Approximate values from a learned model for real and hypothetical materials.

Within ML-r2SCAN+rVV10 shifted to the HSE06 gap, K2Sr2US6 (space group #8) is found to have a long-wavelength refractive-index anisotropy of 0.079.